We used a machine-learned model to estimate what the named method would give for every value below; these are not calculations or measurements. Some random noise has been added.

ML-estimated r²SCAN | the Mg-on-Si substitution at the silicon(100) face beneath a layer of a-Ta0.7La0.3O2.2 (remark: an idealized interface; a learned potential made the glass) | bulk-to-interface segregation energy | -1.3 eV
Note on the S interstitial at the gold (fcc)/silicon(110) interface (remark: an idealized interface): best-site segregation energy with ML-estimated r²SCAN is -2.15 eV.
This section concerns one Zr atom in an interstitial position at the interface of RhGa on silicon(111) (remark: an idealized interface), whose best-site segregation energy (interface minus semiconductor interior) in ML-estimated r²SCAN is about -3.0 eV.
According to ML-estimated r²SCAN, the interfacial dopant segregation energy for the Fe_i defect at the Ru2Si/germanium(111) interface (remark: an idealized interface) equals -2.4 eV.
Here the segregation energy (dopant energy at the best interface site minus that inside the semiconductor) for an interstitial Pt atom at the interface between iridium and silicon(111) (remark: an idealized interface) is given by ML-estimated r²SCAN as about -2.6 eV.
The ML-estimated r²SCAN number for the interface segregation energy (lowest-energy interface site minus semiconductor bulk site) of the platinum/SiGe(110) interface with As at a site normally held by Si (remark: an idealized interface) is -1.4 eV.
Result for substitutional B on the Si site placed at the Yb3Si5-on-SiGe(100) interface (remark: an idealized interface), ML-estimated r²SCAN level, interfacial segregation energy: -0.8 eV.
For the Y3Si5/germanium(111) heterointerface hosting the W interstitial (remark: an idealized interface), the ML-estimated r²SCAN interface segregation energy (referenced to the dopant inside the semiconductor, negative if the best interface site attracts it) is -2.1 eV.
